Estimated by a model fitted to DFT

[ML-r²SCAN+rVV10] Fm-3m TiC(100) on I41/amd LuPO4(110) (remark: this method failed a lab check: work of separation): work of interfacial separation = 0.7 J/m²
[ML-r²SCAN+rVV10] MgAl2O4(110)/Li2Se(110) interface: work of interfacial separation = 1.2 J/m²
[ML-r²SCAN+rVV10] Ti2AlN(0001)/TiTc(111) interface: work of interfacial separation = 4.8 J/m²
[ML-r²SCAN+rVV10] TaSb2(20-1)/Nb(100) interface: work of interfacial separation = 2.8 J/m²
[ML-r²SCAN+rVV10] CaWO4(112)/SrZrN2(10-14) interface: work of interfacial separation = 0.9 J/m²
[ML-r²SCAN+rVV10] P63/mmc Ti2AlC(0001) on I-42m Cu2ZnGeSe4(103) (remark: this method failed a lab check: work of separation): work of interfacial separation = 3.4 J/m²
[ML-r²SCAN+rVV10] RbAlF4(001)/BaTiF6(10-10) interface: work of interfacial separation = 0.1 J/m²
[ML-r²SCAN+rVV10] Pd(100)/Ru(0001) interface: work of interfacial separation = 4.4 J/m²
[ML-r²SCAN+rVV10] TiSi2(001) [Fddd]/MnPt(001) interface: work of interfacial separation = 3.6 J/m²
[ML-r²SCAN+rVV10] SrSnO3(010)/MgSe(100) interface: work of interfacial separation = 1.5 J/m²
[ML-r²SCAN+rVV10] Fm-3m RbI(110) on Fm-3m CdF2(110): work of interfacial separation = 0.5 J/m²
[ML-r²SCAN+rVV10] Nb4O5(100)/LaMg3(110) interface: work of interfacial separation = 2.4 J/m²
[ML-r²SCAN+rVV10] NbP(101)/bcc W(110) interface: work of interfacial separation = 4.5 J/m²
[ML-r²SCAN+rVV10] CuPN2(101)/SrCuAs(10-10) interface: work of interfacial separation = 2.4 J/m²
[ML-r²SCAN+rVV10] MgCu2(100)/NaTlO2(10-14) interface (remark: this method failed a lab check: work of separation): work of interfacial separation = 1.9 J/m²
[ML-r²SCAN+rVV10] P6/mmm HfB2(11-20) on Fm-3m Pt(100): work of interfacial separation = 5.6 J/m²
[ML-r²SCAN+rVV10] TaO2(100)/PrB6(111) interface: work of interfacial separation = 1.4 J/m²
[ML-r²SCAN+rVV10] V2C(111)/InNbO4(11-1) interface (remark: this method failed a lab check: work of separation): work of interfacial separation = 2.9 J/m²
[ML-r²SCAN+rVV10] Ni3P(110)/TiAlN2(001) [rock salt (100)] interface: work of interfacial separation = 3.1 J/m²
[ML-r²SCAN+rVV10] Mn3Ga(001)/LaSe(100) interface: work of interfacial separation = 1.6 J/m²
[ML-r²SCAN+rVV10] SrS(100)/K2Te(111) interface: work of interfacial separation = 0.2 J/m²
[ML-r²SCAN+rVV10] Ba(110) on matlockite-type BiOCl(001) (remark: this method failed a lab check: a work of adhesion's change between two substrates): work of separation (WoS) = 0.9 J/m²
[ML-r²SCAN+rVV10] WC(10-11)/tetragonal HfO2(101) interface (remark: this method failed a lab check: work of separation): work of interfacial separation = 2 J/m²
[ML-r²SCAN+rVV10] Ni(111) on Al-ended Ti2AlC(0001) (211 MAX structure) (remark: this method has passed no lab check, and failed one on pairs that react): work of separation (WoS) = 4.5 J/m²
[ML-r²SCAN+rVV10] TaO2(101)/PtSi(100) interface: work of interfacial separation = 2.1 J/m²
[ML-r²SCAN+rVV10] Pd2Si(11-21)/BaNiO3(10-10) interface (remark: this method failed a lab check: work of separation): work of interfacial separation = 1.2 J/m²
[ML-r²SCAN+rVV10] Cu2O(110)/CuAlTe2(110) interface: work of interfacial separation = 1.2 J/m²
[ML-r²SCAN+rVV10] Os(0001) on WC-terminated ζ-Fe2N-type W2C(110) (remark: this method has passed no lab check, and failed one on pairs that react): work of separation (WoS) = 4.7 J/m²
[ML-r²SCAN+rVV10] Bi2Al4O9(001)/Li3P(0001) interface: work of interfacial separation = 1 J/m²
[ML-r²SCAN+rVV10] Be(0001) on SiO2(110) (rutile type) (remark: this method failed a lab check: a work of adhesion's change between two substrates): work of separation (WoS) = 0.8 J/m²
[ML-r²SCAN+rVV10] BaMg2As2(10-11)/Mg3Sb2(01-11) interface: work of interfacial separation = 0.6 J/m²
[ML-r²SCAN+rVV10] Ir(111)/NbIr3(110) interface: work of interfacial separation = 5 J/m²